A fitted model's guesses for known or invented materials (not simulated directly):

crystal & symmetry & functional & result \\
\hline
PdSe & P42/mmc & ML-HSE06 & electronic dielectric constant 12.5 \\
Li4Ca2HfThS8 & P1 & ML-r²SCAN and r²SCAN+rVV10 & electronic dielectric constant 5.29 \\
starovaite (KCu5V3O13) & - & ML-r2SCAN & electronic dielectric constant 4.95 \\
LuV2AsO9 & Pmmm & ML-HSE06 & electronic dielectric constant 3.66 \\
Ba2CrWO6 & I4/mmm & ML-HSE06 & electronic dielectric constant 4.87 \\
Ba2ZnAlF9 & Pnma & ML-HSE06 & electronic dielectric constant 2.23 \\
K4PaU3O12 & Im-3m & ML-HSE06 & electronic dielectric constant 3.93 \\
LiMg2TcN4 & Pmn21 & ML-r2SCAN & high-frequency dielectric constant ε∞ (r2SCAN) 5.20 \\
CrBr2 & P63/m & ML-r2SCAN & high-frequency dielectric constant ε∞ (r2SCAN) 3.87 \\
Tl2PbCu(BrO2)6 & Fmmm & ML-r²SCAN and HSE06 & electronic dielectric constant 3.85 \\
ZnMn2F6 & I4/mcm & ML-HSE06 & electronic dielectric constant 2.31 \\
Mg2ZnTeO6 & Pmmm & ML-r²SCAN and r²SCAN+rVV10 & electronic dielectric constant 3.50 \\